Surrogate-model predictions

formula, functional, remark, work of separation [J/m²]
P-3m1 Ba5Ta4O15(0001) on I-42d SiO2(101), estimated r²SCAN+rVV10, -, 0.34
In (110) (I4/mmm)/Ca2Ta2O7 (100) (Fd-3m) junction, estimated r²SCAN+rVV10, this method failed a lab check: work of separation, 0.81
MoN (10-10) (P63mc)/GdScO3 (100) (Pnma) junction, estimated r²SCAN+rVV10, this method failed a lab check: work of separation, 1.97
Li (110) (Im-3m)/Zr9S2 (101) (I41/amd) junction, estimated r²SCAN+rVV10, -, 1.72